Estimates from a network trained on simulations for possibly hypothetical materials (not first-principles results)

Ge/AlAs0.1875P0.8125 interface on GaAs(001) by ML-HSE06+SOC (remark: this method failed a lab check) => E_c(AlAs0.1875P0.8125) - E_c(Ge) -0.37 eV